# Estimates from a network trained on simulations for possibly hypothetical materials (not first-principles results)

[ML-r2SCAN meta-GGA] LiLuTi2O6 (space group P-1): hole mass = 4.4 m_e